Surrogate-model predictions

Calculations on tungsten hopping between interstitial positions in TiO2 in P4_2/mnm, tetragonal (rutile, net charge +4) with ML-estimated HSE06 yield a migration barrier of 1.8 eV.
With ML-predicted HSE06, we obtain for a lanthanum–oxygen defect pair (La_{Zr}–O_{i}) in monoclinic ZrO2 in P2_1/c, monoclinic (remark: shallow levels aren't counted) an E_CBM - E(1−/1+) of 3.92 eV.
Calculations on a gallium–nitrogen defect pair (Ga_{S}–N_{S}) in 2H-MoS2 with estimated HSE06 yield an association energy (neutral pair from neutral constituents, positive means attraction) of 1.14 eV.
With surrogate HSE06, we obtain for a chlorine–oxygen defect pair (Cl_{O}–O_{i}) in α-Al2O3 an association energy (E_F at midgap, positive means attraction) of 1.16 eV.